{"formula": "Hg2CdTe2S", "sg": "Cmc21", "xc": "ML-r2SCAN+rVV10", "hole effective mass [mₑ]": 0.68}
{"formula": "TiNb2Cu", "sg": "P4/nmm", "case": "(110) slab", "xc": "ML-r2SCAN", "γ_surf [J/m^2]": 2.07}
{"formula": "cubic Cu3VS4(110) covered by cubic Ge(110)", "xc": "ML-r2SCAN+rVV10 with HSE06 band edges", "Ev(Ge) - Ev(Cu3VS4) [eV]": 1.13}
{"formula": "BaLaAgSe3", "sg": "Cmcm", "case": "(130) slab, from the bulk band edges", "xc": "ML-HSE06", "ionization potential (IP) [eV]": 4.75}
{"formula": "Li4GaAl3O8", "sg": "R-3m", "case": "(10-17) surface, from the bulk band edges", "xc": "ML-HSE06", "ionization potential (IP) [eV]": 7.25}
{"formula": "chalcopyrite CuBS2(101) covered by wurtz-stannite Cu2ZnSiS4(010)", "xc": "ML-r2SCAN+rVV10 with HSE06 band edges", "Ev(Cu2ZnSiS4) - Ev(CuBS2) [eV]": -0.37}
{"formula": "Li4Sn3O8", "sg": "R-3m", "case": "(10-14) slab, from the bulk band edges", "xc": "ML-r2SCAN", "ionization potential (IP) [eV]": 6.54}
{"formula": "HfSnO4", "sg": "I41/a", "case": "(001) slab", "xc": "an ML model of the study of adsorption in HSE06+D4 (starting from r2SCAN's structures)", "NH3 adsorption energy (HSE06+D4) [eV]": -1.29}